Predictions of a model fitted to DFT:

When non-crystalline Ti₀.₅₂Pb₀.₄₈O₁.₅₂ is calculated with ML-r²SCAN+rVV10 (remark: a learned potential made the glass), the mass per unit volume is 6.44 g/cm^3. We ran ML-r²SCAN+rVV10 on amorphous Si38Ge10S52 (remark: a learned potential made the glass) and found that its mass per unit volume is 2.26 g/cm^3. When amorphous Ti73Si16Te11 oxide is calculated with ML-r²SCAN+rVV10 (remark: a learned potential made the glass), the mass per unit volume is 3.80 g/cm^3. We ran ML-r²SCAN+rVV10 on amorphous La43Al30Ta27 oxide (remark: a learned potential made the glass) and found that its mass per unit volume is 6.20 g/cm^3. When non-crystalline Mg₀.₇₁Al₀.₂₉O₁.₁₄₅ is calculated with ML-r²SCAN+rVV10 (remark: a learned potential made the glass), the mass per unit volume is 2.98 g/cm^3. When amorphous Si79Co12Li9 oxide is calculated with ML-r²SCAN+rVV10 (remark: a learned potential made the glass), the mass per unit volume is 2.46 g/cm^3. When amorphous Ge42Si28Te30 is calculated with ML-r²SCAN+rVV10 (remark: a learned potential made the glass), the mass per unit volume is 4.72 g/cm^3. We ran ML-r²SCAN+rVV10 on non-crystalline W₀.₄₇Hf₀.₄₃La₀.₁O₂.₄₂ (remark: a learned potential made the glass) and found that its mass per unit volume is 6.91 g/cm^3. We ran ML-r²SCAN+rVV10 on non-crystalline Ga₀.₇₆Sn₀.₁₇Zn₀.₀₇O₁.₅₅ (remark: a learned potential made the glass) and found that its mass per unit volume is 5.59 g/cm^3. We ran ML-r²SCAN on a-B₄Fe₈₅Zr₁₁ (remark: a learned potential made the glass) and found that its mass per unit volume is 7.46 g/cm^3. When amorphous As30Zn14In56 is calculated with ML-r²SCAN+rVV10 (remark: a learned potential made the glass), the mass per unit volume is 6.53 g/cm^3. We ran ML-r²SCAN+rVV10 on non-crystalline Zn₀.₇₄Ga₀.₂₆O₁.₁₃ (remark: a learned potential made the glass) and found that its mass per unit volume is 5.38 g/cm^3. We ran ML-r²SCAN+rVV10 on amorphous Si48K38P10B4 oxide (remark: a learned potential made the glass) and found that its mass per unit volume is 2.31 g/cm^3. We ran ML-r²SCAN on amorphous W41Mo26Al33 (remark: a learned potential made the glass) and found that its mass per unit volume is 11.50 g/cm^3. When non-crystalline Ga₀.₆₅Zn₀.₂₂In₀.₀₇Sn₀.₀₆O₁.₄₂ is calculated with ML-r²SCAN+rVV10 (remark: a learned potential made the glass), the mass per unit volume is 5.53 g/cm^3. We ran ML-r²SCAN+rVV10 on non-crystalline Al₀.₄₉Y₀.₂₈Sc₀.₁₃Zn₀.₁O₁.₄₅ (remark: a learned potential made the glass) and found that its mass per unit volume is 4.07 g/cm^3. We ran ML-r²SCAN+rVV10 on non-crystalline Sc₀.₆₈Hf₀.₃₂OxNy (N/(N+O) = 0.1) (remark: a learned potential made the glass) and found that its mass per unit volume is 5.95 g/cm^3. We ran ML-r²SCAN+rVV10 on non-crystalline Al₀.₅₈Ta₀.₂₃Zr₀.₁₉O₁.₈₂₅ (remark: a learned potential made the glass) and found that its mass per unit volume is 5.17 g/cm^3. When non-crystalline La₀.₈₆Mg₀.₁₄O₁.₄₃ is calculated with ML-r²SCAN+rVV10 (remark: a learned potential made the glass), the mass per unit volume is 5.97 g/cm^3. When non-crystalline Mg₀.₅₉In₀.₁₇Si₀.₁₂Sn₀.₁₂O₁.₃₂₅ is calculated with ML-r²SCAN+rVV10 (remark: a learned potential made the glass), the mass per unit volume is 4.34 g/cm^3. We ran ML-r²SCAN+rVV10 on non-crystalline As₂₅Sb₅₅Ta₂₀ (remark: a learned potential made the glass) and found that its mass per unit volume is 7.54 g/cm^3. We ran ML-r²SCAN on non-crystalline B₁₇Fe₅₅Ga₄Si₂₄ (remark: a learned potential made the glass) and found that its mass per unit volume is 6.47 g/cm^3. We ran ML-r²SCAN+rVV10 on non-crystalline Si₀.₆₆Al₀.₂₈Ge₀.₀₆O₁.₈₆ (remark: a learned potential made the glass) and found that its mass per unit volume is 2.46 g/cm^3. We ran ML-r²SCAN+rVV10 on amorphous Ge35As27Se18Te20 (remark: a learned potential made the glass) and found that its mass per unit volume is 5.02 g/cm^3. We ran ML-r²SCAN+rVV10 on non-crystalline Nb₁₂S₅₉Sb₂₉ (remark: a learned potential made the glass) and found that its mass per unit volume is 4.00 g/cm^3. When non-crystalline Hf₀.₅Nb₀.₄N₀.₁ is calculated with ML-r²SCAN (remark: a learned potential made the glass), the mass per unit volume is 11.43 g/cm^3. We ran ML-r²SCAN+rVV10 on non-crystalline Si₀.₆₂Ga₀.₃₈O₁.₈₁ (remark: a learned potential made the glass) and found that its mass per unit volume is 3.00 g/cm^3. When amorphous Al–Ba–W–O (20 at.% Al, 18.3 at.% Ba, 3.3 at.% W and 58.3 at.% O) is calculated with ML-r²SCAN+rVV10 (remark: a learned potential made the glass), the mass per unit volume is 4.62 g/cm^3. When non-crystalline Ta₀.₅₅La₀.₃₂Ti₀.₁₃O₂.₁₁₅ is calculated with ML-r²SCAN+rVV10 (remark: a learned potential made the glass), the mass per unit volume is 7.00 g/cm^3. When amorphous Al51Si39Y10 oxide is calculated with ML-r²SCAN+rVV10 (remark: a learned potential made the glass), the mass per unit volume is 3.00 g/cm^3. We ran ML-r²SCAN+rVV10 on non-crystalline Bi₀.₆₉La₀.₂₁Y₀.₁OxNy (N/(N+O) = 0.22) (remark: a learned potential made the glass) and found that its mass per unit volume is 7.39 g/cm^3. We ran ML-r²SCAN+rVV10 on amorphous Si82Mo18 oxynitride with 76% N (remark: a learned potential made the glass) and found that its mass per unit volume is 3.54 g/cm^3.